Output of a DFT surrogate for known or invented materials (not first-principles results).

## junction between β-Al1.5In0.25Ga0.25O3 and β-Al1.25In0.5Ga0.25O3 on β-Ga2O3(010)
an ML model of a dielectric-dependent hybrid + spin-orbit coupling results
remark: this method failed a lab check
conduction band offset (β-Al1.25In0.5Ga0.25O3 relative to β-Al1.5In0.25Ga0.25O3): -0.57 eV

## junction between SrHf0.75Ti0.25O3 and BaSnO3 on PbTiO3(001)
an ML model of a dielectric-dependent hybrid + spin-orbit coupling results
remark: this method failed a lab check
conduction band offset (BaSnO3 relative to SrHf0.75Ti0.25O3): -1.70 eV